These calculated values have been blurred a little, so none is exact

At the approximate HSE06 level, the F_O–Ge_Y pair in bixbyite Y₂O₃ shows a (0/-) CTL above the VBM of 4.87 eV.
According to approximate HSE06, the Si_N–Ti_Si pair in beta-Si₃N₄ has an E_bind for (Si_N–Ti_Si)³⁺ formed from Si_N²⁺ + Ti_Si⁰ + h⁺ (isolated defects minus complex) of 3.47 eV.
At the approximate HSE06 level, the Fᵢ–Oᵢ pair in 4H-SiC in P6₃mc shows an E_bind for (Fᵢ–Oᵢ)⁺ formed from Fᵢ⁺ + Oᵢ⁰ (isolated defects minus complex) of 1.83 eV.
According to approximate HSE06, the F_O–Hf_Al pair in theta-Al₂O₃ has an E_bind for (F_O–Hf_Al)⁻ formed from F_O⁰ + Hf_Al⁻ (isolated defects minus complex) of 1.97 eV.
According to approximate HSE06, the Cl_Te–Hᵢ pair in zinc-blende CdTe has an E_bind for (Cl_Te–Hᵢ)²⁺ formed from Cl_Te⁺ + Hᵢ⁺ (isolated defects minus complex) of 0.03 eV.
At the approximate r²SCAN level, manganese interstitial migration in zinc-blende GaSb (q = +2, unpaired electrons: 5) shows a ΔEm for 3D migration of 0.45 eV.
At the approximate HSE06 level, the F_O–Hf_In pair in monoclinic ZnGaInO₄ in P2/m (ordered arrangement of the alloy atoms) shows an E_bind for EF at the VBM (isolated defects minus complex) of 0.1 eV.
According to approximate HSE06, Al on Zr's site next to Mg on Hf's site in HfZrO4 in Pc (an ordered alloy) (remark: the host may rearrange around Al_Zr–Mg_Hf(-1); Al_Zr–Mg_Hf can rearrange into a lower defect) has a (-/3-) CTL below the CBM of 4.32 eV.
At the approximate HSE06 level, interstitial H next to interstitial O in hexagonal La2O3 in P-3m1 shows a (2+/+) CTL above the VBM of 0.06 eV.
According to approximate HSE06, the C_As–C_As pair in zinc-blende AlAs in F4̄3m has an E_bind for neutral defects (isolated defects minus complex) of -0.69 eV.
According to approximate HSE06, the B_Ga–Ca_Ga pair in wurtzite GaN has an E_bind for EF at midgap (isolated defects minus complex) of 0.38 eV.
According to approximate HSE06, Ga on As's site next to Mg on Ga's site in zinc-blende GaAs in F-43m has a (-/2-) CTL above the VBM of 1.23 eV.
At the approximate HSE06 level, C on O's site next to F on O's site in monoclinic HfO2 in P21/c (remark: C_O–F_O(+7) has rearranged away from the named sites; C_O–F_O(+7) may not be converged; the host may rearrange around C_O(+6); C_O(+6) may not be converged) shows an E_bind for Fermi level at the host's own trapped hole's level (isolated defects minus complex) of -1.43 eV.
According to approximate HSE06, the Ga_Sn–Hᵢ pair in α-SnO in P4/nmm has an E_bind for EF at midgap (isolated defects minus complex) of 1.9 eV.
At the approximate HSE06 level, the F_S–P_S pair in 2H-MoS₂ shows a (0/-) CTL above the VBM of 1.5 eV.
According to approximate HSE06, the Mg_Zr–Ti_Zr pair in monoclinic ZrO₂ in P2₁/c (remark: the host may rearrange around Mg_Zr–Ti_Zr(+1); the host may rearrange around Mg_Zr(+1)) has an E_bind for (Mg_Zr–Ti_Zr)⁺ formed from Mg_Zr⁺ + Ti_Zr⁰ (isolated defects minus complex) of -0.45 eV.
According to approximate r²SCAN, Sb migration by the interstitial mechanism in Cu2O in Pn-3m (cuprite, charge +1) (remark: The lowest form's or the saddle's largest moves, in the smaller cell and then in HSE06, add up to over 0.8 Å, so HSE06's value is less sure; In HSE06, in the smaller cell, the end of a hop relaxed to below the form that HSE06's barrier counts from, so that barrier may be too low by about 0.2 eV) has a ΔEm for 3D migration of 0.69 eV.
According to approximate HSE06, the Al_B–Be_B pair in h-BN in P6₃/mmc has a (0/-) CTL above the VBM of 1.3 eV.
According to approximate r²SCAN, diffusion of the S_O-V_O complex in rhombohedral TaLiO₃ (q = +2) (remark: The lowest form's or the saddle's largest moves, in the smaller cell and then in HSE06, add up to over 0.8 Å, so HSE06's value is less sure) has a migration energy in the (0 0 1) plane of 1.39 eV.
According to approximate HSE06, the B_Si–Zr_Si pair in low quartz (SiO₂) has a (0/-) CTL above the VBM of 1.59 eV.
At the approximate HSE06 level, the C_O–Cl_O pair in beta-Ga₂O₃ (remark: C_O–Cl_O(+5) may not be converged; the host may rearrange around C_O–Cl_O(+5)) shows an E_bind for (C_O–Cl_O)⁵⁺ formed from C_O⁴⁺ + Cl_O⁺ (isolated defects minus complex) of -1.24 eV.
According to approximate r²SCAN, diffusion of the Sc_Zn-V_Zn complex in zinc-blende ZnTe (q = -1) has a ΔEm for 3D migration of 1.52 eV.
According to approximate r²SCAN, lanthanum interstitial migration in garnet Al₅Y₃O₁₂ (q = +3) (remark: r2SCAN's barrier changed by -0.34 eV from the smaller supercell to the larger, so it may not be converged in the cell's size; In r2SCAN a form with the displaced host atom further from the guest, or the host further rearranged, lies up to 0.4 eV below the lowest compact form) has a ΔEm for 3D migration of 1.79 eV.
According to approximate HSE06, the Sb_Ge–V_Ge pair in rutile GeO₂ in P4₂/mnm (remark: the host may rearrange around Sb_Ge–v_Ge(+3); a lower state of Sb_Ge–v_Ge(+3) may be missing; the host may rearrange around Sb_Ge–v_Ge(+1)) has a (3+/+) CTL above the VBM of 0.24 eV.
According to approximate r²SCAN, boron interstitial migration in bixbyite Sc₂O₃ (q = +3) has a ΔEm for 3D migration of 2 eV.
At the approximate r²SCAN level, Cr migration by the interstitial mechanism in TiO2 in P42/mnm (rutile, charge +3, unpaired electrons: 3) (remark: By the program's test, r2SCAN's top is a crossing of two electronic states, and not a smooth saddle) shows a migration barrier Em in the [0 0 1] direction of 1.37 eV.
At the approximate r²SCAN level, hydrogen interstitial migration in zinc-blende BAs (q = -1) shows a ΔEm for 3D migration of 1.04 eV.
According to approximate HSE06, the B_C–V_C pair in cubic diamond (C) has an E_bind for (B_C–V_C)⁻ formed from B_C⁻ + V_C⁰ (isolated defects minus complex) of 1.28 eV.
At the approximate HSE06 level, N on O's site next to Na on Zn's site in wurtzite ZnO in P63mc (remark: a level of Na_Zn may be missing) shows an E_bind for neutral defects (isolated defects minus complex) of 0.91 eV.
At the approximate r²SCAN level, nickel interstitial migration in zinc-blende GaP (q = 0) shows a ΔEm for 3D migration of 0.74 eV.
At the approximate HSE06 level, C on N's site next to N on O's site in Si2N2O in Cmc21 shows an E_bind for EF at the CBM (isolated defects minus complex) of -0.72 eV.
At the approximate HSE06 level, Li on Al's site next to Sc on Al's site in wurtzite AlN in P63mc shows a (0/-) CTL above the VBM of 0.65 eV.